crystal; space group; case; theory; surface formation energy [J m⁻²]
orthorhombic MnZn3S4; Pmn2_1, No. 31; (010) surface; ML-DFT-r2SCAN; 0.49
orthorhombic V3Hf2Ge; Amm2, No. 38; (001) surface; ML-DFT-r2SCAN; 2.08
tetragonal ZnLa2MnSe5; I4/mcm, No. 140; (102) surface; ML-DFT-r2SCAN; 0.56
trigonal Ti2ZrS6; P-31m, No. 162; (21-31) surface; ML-DFT-r2SCAN; 0.33